Values estimated by a neural network:

With ML-HSE, we obtain for substitutional Cr on the Ga site in ordered Ga<sub>0.875</sub>Al<sub>0.125</sub>As [No. 216] (remark: further charges may be stable) a transition level above valence band (0/-1) of 0.72 eV. Calculations on substitutional B on the Sn site in ZnLu<sub>2</sub>SnN<sub>4</sub> [No. 121] with ML-r²SCAN with HSE06 band edges (remark: further charges may be stable) yield a transition level above valence band (0/-1) of 0.65 eV.